Within ML-DFT-HSE06, SrBe2TiTaN5 (Cc, monoclinic) is found to have an ε_s of 15.